formula & functional & unrelaxed work of separation [J/m²] \\
\hline
hafnium diselenide monolayer contacted by zirconium ditelluride & ML-r2SCAN+rVV10 & 0.24 \\
bismuth oxyiodide monolayer contacted by iron(100) & ML-r2SCAN+rVV10 & 0.74 \\
monolayer WSSe (S side down) on Fe(100) & ML-r2SCAN+rVV10 & 1.27 \\
germanium selenide monolayer contacted by platinum(111) & ML-r2SCAN+rVV10 & 2.17 \\
monolayer PbI2 on RuO2(110) & ML-r2SCAN+rVV10 & 0.29 \\
h-BN monolayer contacted by cobalt(0001) & ML-r2SCAN+rVV10 & 0.86 \\
α-In$_{2}$Se$_{3}$ monolayer (tetrahedral indium down) contacted by titanium carbide (100) & ML-r2SCAN+rVV10 & 0.34 \\
germanium selenide monolayer contacted by hafnium ditelluride & ML-r2SCAN+rVV10 & 0.31 \\